CsPtRh3O8 in P63/mmc / ML-r2SCAN+U / plasma frequency 1.16 eV